ML-DFT (r2SCAN) predicts that EuSc3AlB3O12 (space group P-1) (remark: without LO-TO splitting) has a highest Γ-point phonon frequency of 1223 cm⁻¹. ML-DFT (r2SCAN) predicts that MgZnCd$_{2}$Se$_{4}$ (space group P1, No. 1) (remark: without LO-TO splitting) has a highest Γ-point phonon frequency of 287 cm⁻¹. ML-DFT (r2SCAN) predicts that Na$_{2}$YPuS$_{4}$ (space group P2/m, No. 10) (remark: without LO-TO splitting) has a highest Γ-point phonon frequency of 286 cm⁻¹. ML-r²SCANh gives NaO24Rb4Sc6V5 (space group No. 160) (remark: without LO-TO splitting) a highest Γ-point phonon frequency of 971 cm⁻¹. ML-r²SCAN+rVV10 gives Ca$_{3}$MgSe$_{4}$ (space group P4/mmm, No. 123) (remark: without LO-TO splitting) a highest Γ-point phonon frequency of 252 cm⁻¹. ML-r²SCAN+U+rVV10 predicts that Mn$_{3}$Fe$_{4}$P$_{6}$O$_{24}$ (space group P-1, No. 2) (remark: without LO-TO splitting) has a highest Γ-point phonon frequency of 1195 cm⁻¹. ML-DFT (r2SCAN) gives Ra9Y2Si12O36 (space group P3m1) (remark: without LO-TO splitting) a highest Γ-point phonon frequency of 1102 cm⁻¹. ML-DFT (r2SCAN) predicts that BaBiTaO5 (space group P-1) (remark: without LO-TO splitting) has a highest Γ-point phonon frequency of 833 cm⁻¹.